Rough figures, taken from calculations and perturbed at random

Within approximate HSE06, a nearest-neighbor pair of tantalum substituting for hafnium and silicon substituting for hafnium in monoclinic HfO2 is found to have a binding energy (positive if they attract) (Si_Hf(+1) + Ta_Hf(+1) → Si_Hf–Ta_Hf(+2)) of -0.27 eV. The nearest-neighbour pair of Sc at a site normally held by Hf and the La_Zr substitutional defect in HfZrO4 (Pc) (an ordered alloy) was studied in approximate HSE06, where its (0/-2) level measured from the valence band maximum equals 0.92 eV. Within approximate HSE06, the O vacancy directly beside a single N atom replacing O in θ-Al2O3 (C2/m) is found to have a complex binding energy for total charge +3 of -0.63 eV.